{"formula": "pyrite-type magnesium peroxide", "case": "substitutional fluorine on the oxygen site (FO), at the allowed chemical potentials that minimize its formation energy", "xc": "ML-r2SCAN+rVV10 with HSE06 band edges", "remark": "further charges may be stable", "formation energy at the VBM for charge state 0 [eV]": 1.7}
{"formula": "Ca₆OP₂F₃", "sg": "F4̄3m", "xc": "ML-r2SCAN meta-GGA", "stiffness matrix element C11 [GPa]": 96}
{"formula": "Ni₂Ge₃O₈", "sg": "P2₁/c", "xc": "ML-r2SCAN+U", "estimated E_g (with SOC) [eV]": 2.8}
{"formula": "SnBaI₄", "sg": "C2/m", "xc": "ML-r2SCAN+rVV10 shifted to the HSE06 gap", "birefringence at 589 nm": 0.12}
{"formula": "Ni₇In₄Zn₇", "sg": "C222", "xc": "ML-r2SCAN meta-GGA", "magnetic moment [μB per atom]": 0.00}
{"formula": "BiPdMg", "sg": "F4̄3m", "xc": "ML-r2SCAN+rVV10", "reflectance at the dip minimum [%]": 16}
{"formula": "Rh₄Al₃P₄", "sg": "Immm", "xc": "ML-r2SCAN meta-GGA", "solar absorptance of an opaque sample [%]": 51}
{"formula": "BiAg₂K₄As", "sg": "Amm2", "xc": "ML-r2SCAN with spin–orbit coupling", "k-linear spin-splitting coefficient of the valence band [eV Å]": 0.179}
{"formula": "AgZn₇Mg₄Nd₄", "sg": "P4/mmm", "xc": "ML-r2SCAN meta-GGA", "650 nm reflectance [%]": 60}
{"formula": "CuIn₄Ag₃La₂", "sg": "P31m", "xc": "ML-r2SCAN meta-GGA", "550 nm reflectance [%]": 53}
{"formula": "AlTaCo6", "sg": "Fm-3m", "xc": "ML-r2SCAN meta-GGA", "E_coh per atom [eV atom⁻¹]": 5.1}
{"formula": "Cu₃Mo₄", "sg": "R3̄m", "xc": "ML-r2SCAN meta-GGA", "transverse elastic wave velocity v_t [km s⁻¹]": 3.0}
{"formula": "Sr4Ca8Sn4NO3", "sg": "Pmmn", "xc": "ML-r2SCAN+rVV10", "plasma frequency along the direction where it is lowest [eV]": 0.9}
{"formula": "NiPdTlF₇", "sg": "Pnna", "xc": "ML-r2SCAN meta-GGA", "frequency of the highest phonon mode [cm^-1]": 599}
{"formula": "Mn2ZrO6", "sg": "P-31m", "xc": "ML-r2SCAN meta-GGA", "site magnetic moment (max.) [Bohr magnetons]": 2.5}
{"formula": "Zn₂Au₄Ca₃", "sg": "C2/m", "xc": "ML-r2SCAN meta-GGA", "transverse elastic wave velocity v_t [km s⁻¹]": 1.5}
{"formula": "YMo₃B₄O₁₂", "sg": "R32", "xc": "ML-r2SCAN+U", "ΔE(VB1–VB2) [eV]": 0.06}
{"formula": "platinum diphosphide", "sg": "Pa3̄", "case": "substitutional germanium on the phosphorus site (GeP), at the allowed chemical potentials that minimize its formation energy", "xc": "ML-r2SCAN with HSE06 band edges", "remark": "further charges may be stable", "formation energy at the VBM for charge state -1 [eV]": 0.9}
{"formula": "C₁₆H₁₉OCr", "sg": "Pc", "xc": "ML-r2SCAN+rVV10", "DOS effective mass m_d* of the conduction band [m_0]": 9}
{"formula": "Au₃Fe₄Mn₄Mg", "sg": "Pmn2₁", "xc": "ML-r2SCAN meta-GGA", "stiffness matrix element C12 [GPa]": 95}
{"formula": "Al₂Rh₈Sb", "sg": "C2/m", "xc": "ML-r2SCAN meta-GGA", "maximum Drude plasma frequency [eV]": 3.3}
{"formula": "Al15Mg", "sg": "P4/mmm", "xc": "ML-r2SCAN meta-GGA", "luminous transmittance T_lum for a 10 nm thin film [%]": 8.2}
{"formula": "Ir₄Ti₇Mg₆O₆", "sg": "P4/mbm", "xc": "ML-r2SCAN meta-GGA", "plasma frequency along the direction where it is lowest [eV]": 0.7}
{"formula": "Ti₂CuO₄", "sg": "C2/m", "xc": "ML-r2SCAN+U", "maximum spin moment within an atomic sphere [Bohr magnetons]": 0.5}
{"formula": "Ba3In4", "sg": "I4/mmm", "xc": "ML-r2SCAN meta-GGA", "ħω of the lowest plasmon [eV]": 9}
{"formula": "Ca3Bi2TeO9", "sg": "P-3c1", "xc": "ML-r2SCAN meta-GGA", "volume per atom [Å^3/atom]": 14}
{"formula": "Ca2Mg4MnV3O15", "sg": "P2/c", "xc": "ML-r2SCAN+U shifted to the HSE06 gap", "birefringence at 589 nm": 0.13}
{"formula": "Pt₄AuLaSb", "sg": "P4/mmm", "xc": "ML-r2SCAN meta-GGA", "average elastic wave velocity v_m [km s⁻¹]": 1.8}
{"formula": "Au₂V₄C₃", "sg": "C2/m", "xc": "ML-r2SCAN meta-GGA", "magnitude of the spin polarization at the Fermi level [%]": 1}
{"formula": "Rb2BaH4", "sg": "I-42d", "xc": "ML-r2SCAN with spin–orbit coupling", "conduction-band spin-splitting coefficient α [eV Å]": 0.078}
{"formula": "Hf4Pd3Ag", "sg": "Pmmm", "xc": "ML-r2SCAN meta-GGA", "Im ε_inter at ħω = 1.25 eV": 20}
{"formula": "CaSb₂Co₅", "sg": "P3̄m1", "xc": "ML-r2SCAN meta-GGA", "site magnetic moment (max.) [Bohr magnetons]": 2.0}